Surrogate-model predictions

monoclinic Ga2O3, nearest-neighbor pair of a Li_i interstitial and a gallium atom at an interstitial site | ML-estimated HSE06 | binding energy (positive if they attract) (between neutral defects): -0.02 eV
wurtzite GaN, one F atom in place of a host N atom as a nearest neighbour of a single Cr interstitial | ML-predicted HSE06 | association energy for F_N(0) + Cr_i(+1) → F_N–Cr_i(+1): 0.98 eV